Estimated by a model fitted to DFT

| Compound | Theory | Remark | Work of separation [J/m²] |
|---|---|---|---|
| Nb(110)/C-terminated Ti₃AlC(001) (antiperovskite structure) interface | ML-estimated r²SCAN+rVV10 | this method has passed no lab check, and failed one on pairs that react | 3.89 |
| I-42m Ag2BaGeS4(001) on Cmcm CaSO4(010) | ML-estimated r²SCAN+rVV10 | - | 0.56 |
| tetragonal TiGa₃(101)/orthorhombic PbBr₂(101) | ML-estimated r²SCAN+rVV10 | this method failed a lab check: work of separation | 0.75 |
| Pnma MoGe2(101) on Im-3m Mo(110) | ML-estimated r²SCAN+rVV10 | - | 3.97 |
| hexagonal WC(112̄0)/NiAs-type RhTe(101̄0) | ML-estimated r²SCAN+rVV10 | - | 1.89 |
| hexagonal TlInS₂(0001)/hexagonal MoSe₂(0001) | ML-estimated r²SCAN+rVV10 | - | 0.23 |
| anti-ThCr2Si2-type Gd₂BiO₂(001)/tetragonal PtS(101) | ML-estimated r²SCAN+rVV10 | this method failed a lab check: work of separation | 3.01 |
| cubic ZrRh₃(110)/SiO₂(100) (P4₁2₁2) | ML-estimated r²SCAN+rVV10 | this method failed a lab check: work of separation | 2.81 |
| cubic YPt₃(100)/rock-salt InTe(100) | ML-estimated r²SCAN+rVV10 | - | 2.09 |
| rhombohedral HgIn(011̄2)/tetragonal MoO₂(101) | ML-estimated r²SCAN+rVV10 | - | 1.19 |
| cubic CuI(110)/monoclinic As₂Te₃(201) | ML-estimated r²SCAN+rVV10 | - | 0.23 |
| L12 NbIr₃(110)/monoclinic Al₂O₃(100) | ML-estimated r²SCAN+rVV10 | this method failed a lab check: work of separation | 1.36 |
| hexagonal La(0001)/orthorhombic Ru₂Si(100) | ML-estimated r²SCAN+rVV10 | - | 4.17 |
| TiN(001) on SrVO3(110) (cubic perovskite structure) | ML-estimated r²SCAN+rVV10 | this method has passed no lab check, and failed one on pairs that react | 1.32 |
| I4/mcm Nb5Si3(110) on P6/mmm YSi2(11-20) | ML-estimated r²SCAN+rVV10 | - | 3.33 |
| Sc(0001)/TiO₂(101) (rutile structure) interface | ML-estimated r²SCAN+rVV10 | this method failed a lab check: a work of adhesion's change between two substrates | 3.55 |
| tetragonal NdOBr(001)/orthorhombic SrCaSi(001) | ML-estimated r²SCAN+rVV10 | - | 0.45 |
| Pd(001) on Ta-ended TaN(10−11) (tungsten carbide structure) | ML-estimated r²SCAN+rVV10 | this method has passed no lab check, and failed one on pairs that react | 5.15 |
| orthorhombic VB(001)/hexagonal Mg(0001) | ML-estimated r²SCAN+rVV10 | - | 2.74 |
| Tl(0001)/B-terminated Mo₂B(001) (CuAl2 structure) interface | ML-estimated r²SCAN+rVV10 | this method has passed no lab check, and failed one on pairs that react | 1.58 |
| Au(111)/CaTiO₃(001) (orthorhombic perovskite structure) interface | ML-estimated r²SCAN+rVV10 | this method failed a lab check: a work of adhesion's change between two substrates | 0.71 |
| rhombohedral MoB₂(101̄4)/trigonal CaZn₂P₂(101̄1) | ML-estimated r²SCAN+rVV10 | this method failed a lab check: work of separation | 1.49 |
| orthorhombic CrB(111)/hexagonal SrP(101̄0) | ML-estimated r²SCAN+rVV10 | this method failed a lab check: work of separation | 2.17 |
| cubic ZrRh₃(111)/cubic Yb(110) | ML-estimated r²SCAN+rVV10 | - | 2.64 |